Wherever a method is named below, the value is a machine-learned estimate of what it would give, not a calculation or measurement. Some random noise has been added.

We report the ML-HSE06 pairing energy (neutral defects, positive means attraction) for a defect pair of H in an interstitial position and an As-for-O substitution in alpha-quartz O2Si (P3_221) as 4.5 eV.
In this work, the E$_{b}$ (neutral pair from neutral constituents, positive means attraction) for a defect pair of a hydrogen interstitial defect and a native fluorine interstitial in fluorite CaF$_{2}$ at the ML-HSE06 level is 5.98 eV.
Turning to a molybdenum-for-titanium substitution complexed with an oxygen vacancy defect in rutile TiO₂ (P4₂/mnm), the ML-HSE06 binding energy (positive if they attract) (between neutral defects) amounts to 1.09 eV.
Note on the W-N pair (W_i–N_i) in Cd1 Te1: binding energy of the complex (energy released on pairing) for neutral defects with ML-HSE06 is about 5.08 eV.
Evaluating the binding energy (positive if they attract) (between neutral defects) for the Hf–Co complex (Hf_Ti–Co_Ti) in anatase titanium dioxide with ML-HSE06 gives about 0.7 eV.
The ML-HSE06 data give the binding energy (positive if they attract) (between neutral defects) for the Au-La pair (Au_Ti–La_Ti) in tetragonal SrTiO₃ (I4/mcm) as about 0.07 eV.
If you need the association energy for neutral pair from neutral constituents (> 0 is attractive) for a zirconium–aluminum defect pair (Zrᵢ–Alᵢ) in tungstenite (WS₂) (P6₃/mmc, hexagonal), ML-HSE06 gives about 0.67 eV.
Note on chlorine substituting for fluorine neighboring molybdenum substituting for calcium in cubic CaF₂: binding energy (positive if they attract) (between neutral defects) with ML-HSE06 is about 0.0 eV.
ML-HSE06 | Mn on Hf's site next to interstitial Nb in monoclinic HfO2 (P21/c) | binding energy of the complex (neutral pair from neutral constituents, positive if bound) | 7.0 eV
Result for Pd(i)–v(P) in ZB indium phosphide, ML-HSE06 level, complex binding energy (energy released on pairing) for neutral pair from neutral constituents: 2.5 eV.
Density functional theory with ML-HSE06 puts the complex binding energy (neutral pair from neutral constituents, positive if bound) for the C_{La}-W_{Al} complex in rhombohedral perovskite LaAlO3 at 2.0 eV.
ML-HSE06 predicts the binding energy (positive if they attract) (between neutral defects) for the Te$_\text{O}$-C$_\text{i}$ associate in rutile SnO$_2$ (P4$_2$/mnm) to be about 0.6 eV.
The ML-HSE06 prediction for the pairing energy (isolated defects minus complex) for neutral pair from neutral constituents of a complex of substitutional Ti on the La site and a H interstitial (Ti_La–H_i) in A-La2O3 is 1.58 eV.
Density functional theory with ML-HSE06 puts the binding energy (positive if they attract) (between neutral defects) for the hydrogen–germanium complex (H_{i}–Ge_{Ga}) in zinc-blende GaSb at 0.5 eV.
Our ML-HSE06 estimate of the binding energy of the complex (positive = bound) for neutral defects for Zn on Ga's site next to interstitial S in zinc-blende GaP (F-43m) is about 1.0 eV.
Evaluating the binding energy of the complex for neutral pair from neutral constituents (positive if bound) for a vacancy of O next to Mn on Si's site in ZrSiO4 (I41/amd) with ML-HSE06 gives about 3.48 eV.
Evaluating the binding energy (positive if they attract) (between neutral defects) for the (Bi_O + As_O) complex in cubic scandium oxide with ML-HSE06 gives 1.16 eV.
If ML-HSE06 is used for La on B's site next to interstitial Au in cubic BAs (F-43m), the resulting E_bind (energy cost of separating the pair) for neutral pair from neutral constituents is 1.7 eV.
